Approximate values from a learned model for known or invented materials (not calculations)

Calculations on Mo2Tl6O9 (space group Fm-3m) with ML-DFT-r2SCAN yield an incompressibility of 23.6 GPa.
With ML-DFT (LDA), we obtain for Hg2SO4 (space group P2/c) an incompressibility of 44.8 GPa.
Calculations on PbCo2(HPO4)(PO4)(OH)·H2O (space group P21/m) with ML-DFT-HSE06 yield an electronic dielectric constant of 3.16.
Calculations on U2HoSb2AsSe12 (space group P-1) with ML-DFT-r2SCAN yield an incompressibility of 19.6 GPa.